Y3Ti3Rh9Si2 [Cmmm] by ML-r2SCAN → ρλ product along the best axis 13 ×10⁻¹⁶ Ω m²
Hf10Ge3Sb3 [P-62m, hexagonal] by ML-r2SCAN → ρλ product along the best axis 16 ×10⁻¹⁶ Ω m²
ScAu6Zn5 [Cmmm] by ML-r2SCAN → ρλ product along the best axis 12 ×10⁻¹⁶ Ω m²
LaZnPdGe2 [Imm2, orthorhombic] by ML-r2SCAN → ρλ product along the best axis 18 ×10⁻¹⁶ Ω m²
BeZnGe [Pmmm] by ML-r2SCAN → ρλ product along the best axis 11 ×10⁻¹⁶ Ω m²
LaY2Mg2 [Cmcm] by ML-r2SCAN → ρλ product along the best axis 18 ×10⁻¹⁶ Ω m²
CaY2Cu3 [P4/mmm, tetragonal] by ML-r2SCAN → ρλ product along the best axis 11 ×10⁻¹⁶ Ω m²
YPt2Zn [Amm2, orthorhombic] by ML-r2SCAN → ρλ product along the best axis 13 ×10⁻¹⁶ Ω m²
Mg9Sn4 [I4/m] by ML-r2SCAN → ρλ product along the best axis 26 ×10⁻¹⁶ Ω m²
Ca4PS2 [Cmcm, orthorhombic] by ML-r2SCAN+rVV10 → ρλ product along the best axis 430 ×10⁻¹⁶ Ω m²
YScPd6 [P4/mmm] by ML-r2SCAN → ρλ product along the best axis 14 ×10⁻¹⁶ Ω m²
AcCe7Rh7Pb7O8 [P4/nmm, tetragonal] by ML-r2SCAN → ρλ product along the best axis 24 ×10⁻¹⁶ Ω m²